| Crystal | Space group | Case | Theory | Remark | Result |
|---|---|---|---|---|---|
| CsTlCaS3 (cesium thallium calcium sulfide) | C2/c, #15 | temperature: 300 | ML-r²SCAN | - | mean κ_lat at room temperature with no phonon–isotope scattering (r2SCAN phonon BTE) 0.83 W m-1 K-1 |
| Al2MgSiAs4 | Cmcm, #63 | vacancy-mediated Si self-diffusion, ion charge: 2, path: the easiest | ML-r2SCAN+rVV10 on a learned potential's paths | - | migration energy ΔEm 1.18 eV |
| MgAlIrS4 (magnesium aluminum iridium sulfide) | Imma, #74 | Al monovacancy | ML-DD-RSH-CAM | further charges may be stable | (−1/0) charge transition level above the VBM 0.79 eV |
| SiSeS | C2/m, #12 | Al replacing Si | ML-HSE06 | further charges may be stable | (−1/0) charge transition level above the VBM 0.68 eV |
| Ca-Cu-Ga compound Ca3Cu4Ga4 | I-43m, #217 | (100) surface plane | ML-r²SCAN | - | work function φ 3.36 eV |
| Rh-Li compound RhLi6 | Ccce, #68 | (100) surface plane | ML-PBEsol | - | work function φ 2.89 eV |
| Ir(100)–1L BiOI interface | - | - | ML-r2SCAN+rVV10 with HSE06 band edges | this method failed a lab check | φBn -0.34 eV |
| ScSbS3 | P21/m, #11 | at 300 K | ML-r2SCAN+rVV10 | - | lattice thermal conductivity κ_pure of isotopically pure material 5.2 W m-1 K-1 |